Summary
As2 Er1 Pt1 Zn1 (space group No. 164)
ML-estimated a-axis length: 3.993 Å
Cs1 F4 Gd1 (No. 225) — ML-estimated lattice constant a: 7.0 Å
At ambient conditions the ML-estimated lattice constant of LaFe12.2Si1.6H0.8 [No. 226] is 10.86 angstroms.